Calculated results with some random noise added

CaF2 (Fm-3m), Na in interstitial configuration [+1], fluorite-type by approximate r2SCAN -> rate-limiting migration barrier (in all three dimensions) 2.78 eV
diamond cubic Si (Fd-3m), In on Si's site next to interstitial Ni by approximate HSE06 -> equilibrium binding energy at the valence band's top 0.82 eV
HfZrO4 (Pc), N-on-O substitution and the V_O defect on neighbouring sites, an ordered alloy by approximate HSE06 (remark: a level of N_O–v_O may be missing) -> complex binding energy, N_O(-1) + v_O(+1) → N_O–v_O(0) 0.38 eV
m-HfO2, Ca at a Hf site paired with a H interstitial by approximate HSE06 -> energy gain upon Ca_Hf(-2) + H_i(-1) → Ca_Hf–H_i(-3) -0.08 eV
BN, +4 state of mobile interstitial Hf, zinc-blende by approximate HSE06 -> long-range migration barrier (in all three dimensions) 4.24 eV
InGaZnO4 (P2/m), interstitial Si diffusion, ordered crystalline, charge +4 by approximate r2SCAN (remark: In r2SCAN a form with the displaced host atom further from the guest, or the host further rearranged, lies up to 0.4 eV below the lowest compact form) -> migration barrier (along [0 1 0]) 1.81 eV
diamond-cubic Ge (Fd-3m), B on the Ge sublattice next to Li at an interstitial site by approximate HSE06 -> neutral binding energy 1.45 eV
α-quartz SiO2, K interstitial beside C substituting for Si by approximate HSE06 -> binding energy of the complex formed via C_Si(+1) + K_i(+1) → C_Si–K_i(+2) 0.5 eV